Surrogate-model predictions

According to estimated HSE06, a complex of an As_La substitution and Ge on the La site in hexagonal La2O3 has a binding energy (attraction positive) for As_La(0) + Ge_La(-1) → As_La–Ge_La(-1) of 0.67 eV.
According to ML-predicted r2SCAN, the +1 state of interstitially diffusing As in crystalline InGaZnO4, with Ga and Zn ordered in rows has a migration enthalpy of 0.82 eV.